Ti1.72Ni2Ge1.28 has a room-temperature ML-estimated Debye temperature θ_D of 450 K.
P0.8Ti0.2 has a room-temperature ML-estimated C_11 of 195 GPa.
K2H2SeF4O2 has a room-temperature ML-estimated atomic volume Ω of 15.99 Å^3.
Mg0.95Ba0.05Se (Fm-3m) has a room-temperature ML-estimated bandgap of 4.31 electron volts.
Ta2V2C3As has a room-temperature ML-estimated Young's modulus of 330 GPa.
Mo3Sb4.97Te2.03 has a room-temperature ML-estimated C_11 of 157 GPa.
KBi3O5 has a room-temperature ML-estimated bandgap of 2.69 electron volts.
CeFeIr4 has a room-temperature ML-estimated Debye temperature θ_D of 340 K.